Rough figures, taken from calculations and perturbed at random

1. HfO2 (Pca21), diffusing Ru interstitials in charge state +2, polar orthorhombic: approximate r2SCAN migration barrier (along [0 0 1]) 3.19 eV